ML-HSE06 + spin-orbit coupling gives Al0.75Ga0.25As0.1875Sb0.8125/In0.375Al0.625As0.4375Sb0.5625, strained to In0.875Al0.125As (001) (remark: this method failed a lab check) a band offset VBM(Al0.75Ga0.25As0.1875Sb0.8125) − VBM(In0.375Al0.625As0.4375Sb0.5625) of 0.1 eV.
ML-HSE06 + spin-orbit coupling gives InxGa1−xAs (x = 0.5)/InxAl1−xSb (x = 0.125), strained to InP (001) (remark: this method failed a lab check) a band offset VBM(In0.5Ga0.5As) − VBM(In0.125Al0.875Sb) of -0.5 eV.
ML-HSE06 + spin-orbit coupling gives In0.1875Al0.4375Ga0.375As0.375Sb0.625/GaSb, strained to Zn0.125Cd0.875Se (001) (remark: this method failed a lab check) a band offset VBM(In0.1875Al0.4375Ga0.375As0.375Sb0.625) − VBM(GaSb) of -0.4 eV.
ML-HSE06 + spin-orbit coupling predicts that AlAs/In0.125Ga0.875As0.625P0.375, strained to GaAs0.1875P0.8125 (001) (remark: this method failed a lab check) has a band offset VBM(AlAs) − VBM(In0.125Ga0.875As0.625P0.375) of -0.4 eV.
ML-HSE06 + spin-orbit coupling gives GaSb/AlAs0.625P0.375 on GaAs0.1875P0.8125(001) (remark: this method failed a lab check) a band offset VBM(GaSb) − VBM(AlAs0.625P0.375) of 2.0 eV.
ML-HSE06 + spin-orbit coupling predicts that Al0.25Ga0.75As0.5Sb0.5/InxGa1−xAs (x = 0.875), strained to In0.8125Ga0.1875As (001) (remark: this method failed a lab check) has a band offset VBM(Al0.25Ga0.75As0.5Sb0.5) − VBM(In0.875Ga0.125As) of 0.3 eV.
ML-HSE06 + spin-orbit coupling gives GaSb/In0.125Ga0.875As0.125Sb0.875, strained to GaAs0.1875Sb0.8125 (001) (remark: this method failed a lab check) a band offset VBM(GaSb) − VBM(In0.125Ga0.875As0.125Sb0.875) of 0.0 eV.
ML-HSE06 + spin-orbit coupling predicts that CdS1−xTex (x = 0.375)/GaAs1−xSbx (x = 0.8125), strained to InAs (110) (remark: this method failed a lab check) has a band offset VBM(CdS0.625Te0.375) − VBM(GaAs0.1875Sb0.8125) of -1.1 eV.
ML-HSE06 + spin-orbit coupling predicts that InxGa1−xAs (x = 0.4375)/InP, strained to GaAs (110) (remark: this method failed a lab check) has a band offset VBM(In0.4375Ga0.5625As) − VBM(InP) of 0.4 eV.
ML-HSE06 + spin-orbit coupling gives Si0.125Ge0.875/Si0.9375Sn0.0625 on GaAs(001) (remark: this method failed a lab check) a band offset VBM(Si0.125Ge0.875) − VBM(Si0.9375Sn0.0625) of 0.4 eV.
ML-HSE06 + spin-orbit coupling gives ZnO/In0.3125Al0.4375Ga0.25N, strained to In0.0625Al0.6875Ga0.25N (0001) (remark: this method failed a lab check) a band offset VBM(ZnO) − VBM(In0.3125Al0.4375Ga0.25N) of 0.0 eV.
ML-HSE06 + spin-orbit coupling predicts that AlAs0.625P0.375/In0.625Ga0.375P on GaAs(110) (remark: this method failed a lab check) has a band offset VBM(AlAs0.625P0.375) − VBM(In0.625Ga0.375P) of -0.3 eV.
ML-HSE06 + spin-orbit coupling predicts that In0.625Al0.375P/Ge on Si(001) (remark: this method failed a lab check) has a band offset VBM(In0.625Al0.375P) − VBM(Ge) of -1.1 eV.
ML-HSE06 + spin-orbit coupling gives InxAl1−xP (x = 0.625)/Zn0.375Cd0.625S0.625Se0.375, strained to In0.875Al0.125As (001) (remark: this method failed a lab check) a band offset VBM(In0.625Al0.375P) − VBM(Zn0.375Cd0.625S0.625Se0.375) of 0.5 eV.
ML-HSE06 + spin-orbit coupling predicts that In0.1875Ga0.8125As0.625Sb0.375/HgxMg1−xS (x = 0.375), strained to GaAs (001) (remark: this method failed a lab check) has a band offset VBM(In0.1875Ga0.8125As0.625Sb0.375) − VBM(Hg0.375Mg0.625S) of 2.0 eV.
ML-HSE06 + spin-orbit coupling gives Si0.8125Ge0.1875/Si0.6875Ge0.28125Sn0.03125 on Si(001) (remark: this method failed a lab check) a band offset VBM(Si0.8125Ge0.1875) − VBM(Si0.6875Ge0.28125Sn0.03125) of -0.2 eV.
ML-HSE06 + spin-orbit coupling gives GaAs/ZnxCd1−xSe (x = 0.875), strained to InP (001) (remark: this method failed a lab check) a band offset VBM(GaAs) − VBM(Zn0.875Cd0.125Se) of 0.9 eV.
ML-HSE06 + spin-orbit coupling predicts that In0.375Ga0.625As0.5625P0.4375/InxGa1−xP (x = 0.75), strained to GaAs (001) (remark: this method failed a lab check) has a band offset VBM(In0.375Ga0.625As0.5625P0.4375) − VBM(In0.75Ga0.25P) of 0.3 eV.
ML-HSE06 + spin-orbit coupling gives GaSb/Cd0.875Mg0.125S0.4375Se0.5625, strained to InP0.875Sb0.125 (110) (remark: this method failed a lab check) a band offset VBM(GaSb) − VBM(Cd0.875Mg0.125S0.4375Se0.5625) of 1.9 eV.
ML-HSE06 + spin-orbit coupling gives Si0.8125Ge0.1875/Si0.40625Ge0.59375 on Si0.5Ge0.5(001) (remark: this method failed a lab check) a band offset VBM(Si0.8125Ge0.1875) − VBM(Si0.40625Ge0.59375) of -0.3 eV.
ML-HSE06 + spin-orbit coupling predicts that Zn0.875Mg0.125S0.4375Se0.5625/AlAs0.5625P0.4375 on Si0.5Ge0.5(110) (remark: this method failed a lab check) has a band offset VBM(Zn0.875Mg0.125S0.4375Se0.5625) − VBM(AlAs0.5625P0.4375) of -0.7 eV.
ML-HSE06 + spin-orbit coupling gives In0.5Al0.125Ga0.375As0.6875P0.3125/In0.0625Al0.9375As0.4375P0.5625, strained to InP (110) (remark: this method failed a lab check) a band offset VBM(In0.5Al0.125Ga0.375As0.6875P0.3125) − VBM(In0.0625Al0.9375As0.4375P0.5625) of 0.3 eV.
ML-HSE06 + spin-orbit coupling predicts that In0.125Al0.875As0.5P0.5/In0.0625Al0.5Ga0.4375As0.8125P0.1875, strained to GaAs (001) (remark: this method failed a lab check) has a band offset VBM(In0.125Al0.875As0.5P0.5) − VBM(In0.0625Al0.5Ga0.4375As0.8125P0.1875) of -0.4 eV.
ML-HSE06 + spin-orbit coupling gives CdS0.375Se0.5625Te0.0625/Zn0.1875Mg0.8125Se0.5Te0.5, strained to In0.3125Ga0.6875Sb (001) (remark: this method failed a lab check) a band offset VBM(CdS0.375Se0.5625Te0.0625) − VBM(Zn0.1875Mg0.8125Se0.5Te0.5) of 0.0 eV.